## LaAl0.75Lu0.25O3/KTa0.5Nb0.5O3 interface on a (001) PbTiO3 substrate
an ML model of a dielectric-dependent hybrid + SOC results
remark: this method failed a lab check
hole barrier from the first layer into the second: 0.28 eV

## TiCr2BiSeS2 (P3m1)
ML-r2SCAN results
plasma frequency: 2.74 eV

## RaGeV2O8 (C2/c)
ML-r2SCAN results
static dielectric constant: 10.2

## a-Ta2O5–P2O5–GeO2–TiO2 (39.8 mol% Ta2O5, 22.8 mol% P2O5, 29.3 mol% GeO2, 8.1 mol% TiO2)
ML-r2SCAN+rVV10 results
remark: a learned potential made the glass
density: 5.26 g/cm³

## Sc2S3 (Fddd), (0 0 1) face, from the bulk band edges
ML-r2SCAN results
ionization potential: 5.61 eV

## Nb2Ni2In (P4/mbm), one indium and one nickel atom with their lattice sites swapped, charge: 0
ML-r2SCAN results
energy to exchange two nearby atoms: 2.08 eV

## Be18Si9C16 (C2), (100) surface
ML-r2SCAN results
surface energy: 1.88 J/m2

## HfCo2SnO7 (P1), (2 0 -1) face, from the bulk band edges
ML-r2SCAN results
ionization potential: 6.88 eV

## Al2O3–Zr3In interface, interfacial oxygen 2 nm⁻²
ML-r2SCAN results
remark: a learned potential made the glass; this method failed a lab check
effective work function: 3.75 eV

## Hf3N4 (I-43d), substitutional phosphorus impurity at the nitrogen site
ML-DD-RSH-CAM results
remark: further charges may be stable
transition level above valence band (+1/0): 0.45 eV

## Lu2Ni2Cl2O13 (Pa-3)
ML-r2SCAN+U results
shear modulus: 41.7 GPa

## amorphous Sb48Al20Ba19B13 oxynitride with 47% N
ML-r2SCAN results
remark: a learned potential made the glass
static dielectric constant: 16.0

## ReTcB4 (Pmm2)
ML-r2SCAN results
shear modulus: 249 GPa

## CsSrVO4 (Pnma)
ML-r2SCAN results
estimated band gap: 4.34 eV

## cubic LaAlO3 (100) on top of K3Sb (0001), fit 3
ML-r2SCAN+rVV10 results
remark: this method failed a lab check
work of separation: 0.91 J/m²

## Ag, dilute Se impurity
ML-r2SCAN results
heat of solution from its element: 0.14 eV